Surrogate-model predictions

4H-carborundum, vanadium interstitial defect adjacent to a substitutional Ag impurity at the Si site by ML-HSE → binding energy of the complex for (Ag_{Si}-vanadium_{i})^{-} formed from Ag_{Si}^{2-} + vanadium_{i}^{+} (energy cost of separating the pair) 2.92 eV